This document contains no calculations or measurements, only machine-learned estimates of what each named method would give. Some random noise has been added.

The work of separation that ML-estimated r2SCAN assigns to La(001) in contact with β-YF3-type YF3(010) across an interface containing H impurities at 8.4e14 cm⁻² (remark: not checked against measurements) is 0.7 J/m².
Within ML-estimated HSE06, the pair dissociation energy (energy needed to split the neutral pair into isolated neutral defects) for a defect pair in GaSb with the Hf interstitial next to the Nb_i defect comes to about 0.79 eV.
If ML-estimated r2SCAN is used for WC on Si(001) with the Zn interstitial at the interface (remark: an idealized interface), the resulting interface segregation energy (referenced to the dopant inside the semiconductor, negative if the best interface site attracts it) is -1.2 eV.
We report the ML-estimated r2SCAN+rVV10 relaxed separation energy per unit area for Sr(001) on Ti-ended aluminium diboride-type TiB2(0001) with Cl at a dose of 1.1e15 cm^-2 where the two meet (remark: this method has passed no lab check, and failed one on pairs that react) as 0.8 J/m².
Next is Pt(111) on Nb2O5(111) (B-type pentoxide structure) with P at 0.87 monolayer coverage trapped beneath the film (remark: this method failed a lab check: a work of adhesion's change between two substrates), where ML-estimated r2SCAN+rVV10 puts the relaxed interfacial work of separation at about 0.65 J/m².
At the ML-estimated r2SCAN level, the impurity-modified work of separation for Ti(0001) bonded to rutile-type SnO2(110) with 9.3e14 Cr atoms per square centimetre in between (remark: not checked against measurements) is 5.1 J/m2.
[ML-estimated r2SCAN] The interfacial work of separation for Hf(0001) bonded to LiCl(001) (rock salt structure) with 0.60 ML of P in between (remark: not checked against measurements) is 0.39 J/m2.
Property: trapping energy (energy released when the neutral cluster binds one more neutral interstitial); system: the defect in Si (Fd-3m) made by adding the Li interstitial to a dopant-vacancy complex of composition As3V; ML-estimated HSE06 value: 1.91 eV.
Based on ML-estimated HSE06, the total cluster binding energy for the vacancy-dopant cluster Mg2C2V in germanium (remark: all defects neutral) is estimated at about 1.76 eV.
In the case of the interface between Pt(111) and WO3(010) (monoclinic tungsten trioxide structure) containing Cr at a dose of 1.1e15 cm^-2 (remark: this method failed a lab check: a work of adhesion's change between two substrates), the relaxed work of separation (cost per unit area of detaching the film, with the impurity on the more favourable face) from ML-estimated r2SCAN+rVV10 is 1.7 J/m².
Our ML-estimated HSE06 estimate of the binding energy for the nearest-neighbour pair of interstitial S and the Zn interstitial in BeO (P63mc) (remark: all defects neutral) is 3.82 eV.
ML-estimated r2SCAN segregation energy (negative when the best interface site is more stable than a site inside the semiconductor) for Ru at an interstitial site at the interface of Zr6FeAl2 on Si(001) (remark: an idealized interface): about -2.85 eV.
What does ML-estimated HSE06 give for the defect-defect binding energy of a complex of a single O atom replacing N and a single C atom replacing N at nearest-neighbour separation in cubic BN (remark: all defects neutral)? about 4.1 eV.
Note that the ML-estimated HSE06 pair stabilization energy (energy saved by combining two neutral defects into a neutral complex) for the Cu-on-Ge substitution directly beside interstitial Ag in Ge (Fd-3m) is 1.23 eV.
In ML-estimated r2SCAN, the relaxed work of separation associated with the Co(0001)-on-MoSi2(001) (molybdenum disilicide structure) interface carrying N impurities at 3.3e14 cm⁻² (remark: not checked against measurements) is 3.5 J/m².
[ML-estimated r2SCAN] The minimum segregation energy (interface minus semiconductor interior, at the most favourable site) for the B interstitial at the buried interface of TiN (rock salt)-covered SiGe(001) (remark: an idealized interface) is -3.43 eV.
